{"formula": "CaY2O4", "sg": "Pnma", "case": "at T = 300 K", "xc": "ML-DFT-r2SCAN", "isotopically pure lattice thermal conductivity [W/mK]": 2.85}
{"formula": "CuCoVO4", "sg": "Cmcm", "xc": "ML-r²SCAN+U", "hole effective mass mh* [mₑ]": 3.8}
{"formula": "bilayer of BaSbSe2F", "xc": "ML-r²SCAN+rVV10", "remark": "this method failed a lab check", "work of separation [J m-2]": 0.332}
{"formula": "Sr3Ca2Mg4", "sg": "P-3m1", "xc": "ML-DFT-r2SCAN", "shear modulus μ [GPa]": 10.3}
{"formula": "AuVO4", "sg": "C2/c", "xc": "ML-DFT-r2SCAN", "bulk elastic modulus [GPa]": 22.3}
{"formula": "(100)-oriented CuAu2NbTe4 surface", "sg": "P-42m", "xc": "ML-r²SCAN+rVV10", "ionization energy [eV]": 4.49}
{"formula": "CdS/Zn0.9375Mg0.0625S0.75Te0.25 interface, strained to GaAs (110)", "xc": "ML-HSE06 with spin–orbit coupling", "remark": "this method failed a lab check", "Ec(Zn0.9375Mg0.0625S0.75Te0.25) - Ec(CdS) [eV]": 0.72}
{"formula": "Si(110) with a Ta2AlC overlayer, with Ti segregation", "xc": "ML-r²SCAN with HSE06 band edges", "remark": "this method failed a lab check", "n-SBH [eV]": 0.29}
{"formula": "Na(110)/Y2SiO5(−111) interface", "xc": "ML-r²SCAN+rVV10", "remark": "this method failed a lab check", "work of separation [J m-2]": 0.65}
{"formula": "KNdSe2", "sg": "R-3m", "xc": "ML-r²SCAN and r²SCAN+rVV10", "ε(0)": 11.9}
{"formula": "(101)-oriented BaGaIn4 surface", "sg": "Pmma", "xc": "ML-DFT-r2SCAN", "surface energy σ [J m-2]": 0.51}
{"formula": "Al2O2(CN2)", "sg": "P63/mmc", "xc": "ML-DFT-r2SCAN", "hole effective mass mh* [mₑ]": 2.21}
{"formula": "zinc monoxide", "sg": "P63mc", "case": "substitutional Mg on the O site", "xc": "an ML model of the study of a defect (r²SCAN, against HSE06's band edges)", "remark": "further charges may be stable", "ΔEf of the defect at midgap under optimal growth conditions for its formation [eV]": 1.89}
{"formula": "(110)-oriented nickel(II) niobate surface", "sg": "P213", "case": "from the bulk band edges", "xc": "ML-DFT-r2SCAN", "ionization energy [eV]": 8.03}
{"formula": "Mg2ZrSnSi2O10", "sg": "P21/c", "xc": "ML-DFT-HSE06", "remark": "without LO-TO splitting", "highest optical phonon frequency at Γ [cm^-1]": 1040}
{"formula": "BaZnSbTe4", "sg": "P21/m", "xc": "ML-DFT-r2SCAN", "bulk elastic modulus [GPa]": 24.1}